# ML estimates for real and hypothetical materials (not calculations)

## SrMgSi2S6 in C2/c
ML-r2SCAN+U and HSE06 results
electronic permittivity: 4.60

## tetragonal La2RhSe16Te3Tl12 in I4/m, tetragonal
ML-r2SCAN+rVV10 results
shear modulus: 17.9 GPa